Estimates, from a fitted model

For each compound: ML-estimated enthalpy of formation ΔH_f [eV per atom]; ML-estimated Hill shear modulus [GPa]; ML-estimated room-temperature thermal conductivity [W m⁻¹ K⁻¹]
IBr₃ is -0.16 5.3 0.76
AlBrO is -2.5 27.1 5.6
Hf₂O₃ (hafnium sesquioxide) is -3.4 95 8.9
Cs₄Na₂Lu₂PdBr₁₄ is -1.9 8.0 0.466
IrPd (Pm-3m, No. 221) is 0.09 117 103
NH₄In(SO₄)₂ is -1.3 15.5 1.36
Ga₃Ni (P4₂/mnm, No. 136) is -0.31 54 28.1
NH₄Al(TeO₄)₂ (P321, No. 150) is -1.3 21.9 1.18
Cu₃N₀.₈C₀.₂Pd₀.₁₇₅ is 0.17 44.7 2.09
Ag2LuScO4 is -2.5 39.1 4.83
I₃C is 0.33 5.4 1.43
NCl₃ (nitrogen trichloride) (P6₃, No. 173) is 0.07 4.27 1.50
Rh₀.₄₀₂Pt₀.₂₆₈Se₂ is -0.39 35.5 2.26
BaP₂S₈ (Cmce, No. 64) is -0.75 10.3 1.26
Ce₃Cd₁₂P₁₁ is -0.56 30.8 2.68
CsTcSe₄ is -0.66 6.8 0.94